Estimates only: a machine-learned model predicted what each named method would give, and no value below is a calculation or measurement. Some random noise has been added.

Property: segregation energy (negative when the best interface site is more stable than a site inside the semiconductor); system: interstitial Mn at the amorphous B0.9Hf0.1O1.55/Si(001) interface (remark: an idealized interface; a learned potential made the glass); estimated r2SCAN value: 0.1 eV.
Note on interstitial W at the interface between Ta2C and Si(001) (remark: an idealized interface): dopant segregation energy with estimated r2SCAN is -3.1 eV.
The estimated r2SCAN+rVV10 value of the relaxed separation work for the In(101)/Mo-ended Mo2B(001) (CuAl2 structure) boundary decorated with 6.5 S atoms per square nanometre (remark: this method has passed no lab check, and failed one on pairs that react) is about 0.9 J/m².
The estimated HSE06 result for the interstitial trapping energy of Si containing one Nb atom in an interstitial position attached to a vacancy decorated with three As on adjacent substitutional sites (remark: all defects neutral) is 1.9 eV.
When Cr at a site normally held by Sn and a vacancy left by a missing O atom in adjacent positions in the SnO2 lattice is treated with estimated HSE06, the neutral-pair binding energy (positive when the pair is more stable than its separate neutral parts) is about 1.7 eV.
What does estimated HSE06 give for the complex binding energy (sum of the two neutral formation energies minus that of the neutral pair) of a pair of adjacent defects in SrTiO3 comprising a vacancy left by a missing Sr atom and the Cu_Ti substitutional defect? -1.3 eV.
Property: binding energy (drop in energy from two distant neutral defects to one neutral pair); system: one F atom in place of a host O atom directly beside the Zr interstitial in Ga2O3 (C2/m); estimated HSE06 value: about -0.97 eV.
Within the estimated HSE06 approximation, the binding energy (energy released when two neutral defects form a neutral pair) for a vacancy left by a missing Se atom as a nearest neighbour of an added Mo atom on top of the layer in monolayer MoSe2 takes the value 2.10 eV.
